formula	symmetry	functional	compression modulus [GPa]
Hf6CuAg	Pm-3	ML-r²SCAN	118
Al3Cr4SiNi4	#44	ML-PBEsol	195